Surrogate-model predictions

{"compound": "ZB InP", "system": "pair made of arsenic incorporated on the indium sublattice and tellurium incorporated on the phosphorus sublattice", "method": "estimated HSE06 hybrid DFT", "binding energy of the complex (positive means attraction) for As(In) (q = +1) + Te(P) (q = +1) -> (As(In)–Te(P)) (q = +2) [eV]": -0.18}
{"compound": "monoclinic ZrO2", "space_group": "P21/c", "system": "Ba on Zr's site next to Sn on Zr's site", "method": "ML-predicted HSE06 hybrid DFT", "binding energy of the complex (positive means attraction) for neutral pair from neutral constituents [eV]": 0.69}
{"compound": "4H-SiC", "system": "pair made of beryllium incorporated on the silicon sublattice and oxygen incorporated on the silicon sublattice", "method": "ML-HSE06 hybrid DFT", "binding energy of the complex (positive means attraction) for Fermi energy at mid-gap [eV]": 1.23}
{"compound": "bixbyite In2O3", "system": "pair made of aluminum incorporated on the indium sublattice and lanthanum incorporated on the indium sublattice", "method": "surrogate HSE06 hybrid DFT", "binding energy of the complex (positive means attraction) for Al(In) (q = +1) + La(In) (q = 0) -> (Al(In)–La(In)) (q = +1) [eV]": 0.37}
{"compound": "diamond cubic Si", "system": "pair made of an interstitial potassium atom and an interstitial nickel atom", "method": "ML-estimated HSE06 hybrid DFT", "binding energy of the complex (positive means attraction) for K(i) (q = +1) + Ni(i) (q = 0) -> (K(i)–Ni(i)) (q = +1) [eV]": 0.04}
{"compound": "h-BN", "space_group": "P6_3/mmc, hexagonal", "system": "pair made of gallium incorporated on the nitrogen sublattice and sodium incorporated on the boron sublattice", "method": "ML-estimated HSE06 hybrid DFT", "binding energy of the complex (positive means attraction) for neutral pair from neutral constituents [eV]": 5.35}
{"compound": "diamond-cubic Ge", "space_group": "Fd-3m", "system": "In on Ge's site next to Si on Ge's site", "method": "ML-estimated HSE06 hybrid DFT", "binding energy of the complex (positive means attraction) for In(Ge) (q = -1) + Si(Ge) (q = 0) -> (In(Ge)–Si(Ge)) (q = -1) [eV]": 0}
{"compound": "2H-WSe2", "system": "pair made of antimony incorporated on the tungsten sublattice and an interstitial manganese atom", "method": "estimated HSE06 hybrid DFT", "binding energy of the complex (positive means attraction) for neutral pair from neutral constituents [eV]": 1.73}
{"compound": "w-AlN", "system": "pair made of barium incorporated on the aluminum sublattice and an aluminum vacancy", "method": "ML-estimated HSE06 hybrid DFT", "binding energy of the complex (positive means attraction) for Ba(Al) (q = -1) + V(Al) (q = -1) -> (Ba(Al)–V(Al)) (q = -2) [eV]": 1.21}
{"compound": "cubic GaAs", "system": "pair made of nitrogen incorporated on the arsenic sublattice and an interstitial fluorine atom", "method": "ML-predicted HSE06 hybrid DFT", "binding energy of the complex (positive means attraction) for neutral pair from neutral constituents [eV]": 0.49}
{"compound": "wurtzite GaN", "space_group": "P6_3mc, hexagonal", "system": "pair made of molybdenum incorporated on the gallium sublattice and an interstitial iron atom", "method": "ML-estimated HSE06 hybrid DFT", "binding energy of the complex (positive means attraction) for Mo(Ga) (q = 0) + Fe(i) (q = +1) -> (Mo(Ga)–Fe(i)) (q = +1) [eV]": 0.79}
{"compound": "α-Al2O3", "system": "pair made of molybdenum incorporated on the aluminum sublattice and an interstitial lithium atom", "method": "ML-predicted HSE06 hybrid DFT", "binding energy of the complex (positive means attraction) for Mo(Al) (q = +2) + Li(i) (q = +1) -> (Mo(Al)–Li(i)) (q = +3) [eV]": -0.72}